# Approximate values from a learned model for real and hypothetical materials (not first-principles results)

With ML-hybrid DFT (HSE06), we obtain for Co on La's site in BaLa2In2O7 (P42/mnm) (remark: further charges may be stable) an acceptor ionization energy (-1/0) of 1.53 eV. Calculations on tetragonal C16H40CuN14 (I4/m) with ML-hybrid DFT (HSE06) yield a predicted E_gap of 3.21 eV. With ML-r2SCAN+rVV10 with HSE06 band edges, we obtain for the Cd (0001)/La-terminated La2SiO5 (010) interface an n-type Schottky barrier height of 2.31 eV. With ML-r2SCAN+rVV10, we obtain for Ru(0001) on AlF3(10−10) (rhombohedral trifluoride structure) (remark: this method failed a lab check) a work of separation of 0.34 J/m2. Calculations on glassy Al0.38Zr0.36Hf0.26O1.272N0.359 with ML-r2SCAN with HSE06's shift (remark: a learned potential made the glass; this method failed a lab check) yield a predicted E_g (Tauc) of 3.90 eV. Calculations on the NiAl (110)–monolayer GeS interface with ML-r2SCAN+rVV10 yield a work per unit area to rigidly separate the interface of 1.31 J/m2. Calculations on amorphous Sb88Ta12 oxide with an ML model of a learned potential yield a dens. of 4.72 g/cm³. Calculations on a crystalline Nb3Ta/a-SiO2 stack with ML-DFT (r2SCAN) (remark: a learned potential made the glass; this method failed a lab check) yield an effective work function of 3.97 eV.